These calculated values have been blurred a little, so none is exact

We ran approximate HSE06 on S on P's site next to a vacancy of P in ZB InP and found that its pair binding energy (S_P(+1) + v_P(+1) → S_P–v_P(+2)) is -0.42 eV.
We ran approximate HSE06 on a nearest-neighbor pair of a Hf_Ge substitution and Al substituting for Ge in α-quartz GeO2 and found that its neutral complex dissociation energy is -0.24 eV.
We ran approximate HSE06 on Si in place of one As atom beside In replacing a Ga atom in zinc-blende GaAs (F-43m) (remark: In_Ga–Si_As(0) may not be converged) and found that its binding energy, neutral complex from neutral partners is -0.22 eV.
We ran approximate HSE06 on the C_O-Hf_Si pair in α-quartz SiO2 (remark: C_O–Hf_Si(+3) has rearranged away from the named sites; C_O–Hf_Si(+3) may not be converged; the host may rearrange around C_O–Hf_Si(+3)) and found that its binding energy (positive if they attract) (C_O(+2) + Hf_Si(0) + h⁺ → C_O–Hf_Si(+3)) is 1.97 eV.
We ran approximate HSE06 on an empty O lattice site in the first coordination shell of a single Ge atom replacing Zr in monoclinic ZrO2 and found that its binding energy (positive if they attract) (Ge_Zr(-2) + v_O(+1) → Ge_Zr–v_O(-1)) is 1.66 eV.
When a vacant O site beside an O vacancy in polar orthorhombic HfO2 (Pca21) is calculated with approximate HSE06, the binding energy (positive if they attract) (Fermi level at the conduction band's bottom) is 0.87 eV.
We ran approximate HSE06 on the O_N-H_i pair in orthorhombic Si2N2O (remark: O_N–H_i(+2) is lower with its parts further apart) and found that its binding energy of the +2 complex is -0.54 eV.
When Ga at a site normally held by Hf next to substitutional C on the O site in Hf0.5Zr0.5O2 in hafnia's polar orthorhombic form, with Hf and Zr in alternate (001) planes is calculated with approximate HSE06, the binding energy in the neutral charge state is 3.4 eV.
We ran approximate HSE06 on a nearest-neighbor pair of a F atom at an interstitial site and Sn replacing a Ga atom in wurtzite GaN (remark: F_i can rearrange into a lower defect) and found that its pair binding energy at total charge +1 is 0.33 eV.
We ran approximate HSE06 on interstitial H next to interstitial H in litharge-type SnO and found that its binding energy (positive if they attract) (between neutral defects) is 1.03 eV.
We ran approximate HSE06 on the Pt_Si substitutional defect next to Ge on the Si sublattice in silicon and found that its binding energy (positive if they attract) (Ge_Si(0) + Pt_Si(+2) → Ge_Si–Pt_Si(+2)) is -0.12 eV.
We ran approximate HSE06 on substitutional F on the O site adjacent to the Ca_Y substitutional defect in cubic Y2O3 (remark: a level of Ca_Y–F_O(-1) may be missing) and found that its complex binding energy, Ca_Y(-1) + F_O(0) → Ca_Y–F_O(-1) is 0.17 eV.